Compound; Space group; Theory; Average linear thermal expansion coefficient at 300 K [×10⁻⁶ K⁻¹]
Ag3Sn; Pmmn, No. 59; ML-r²SCAN; 23.3
MgSe; P63mc, No. 186; ML-r2SCAN+rVV10; 5.2
Cd4Se3S; P63mc, No. 186; ML-r2SCAN+rVV10; 3.6
Sr5Ta4O15; P-3m1, No. 164; ML-r²SCAN; 11.2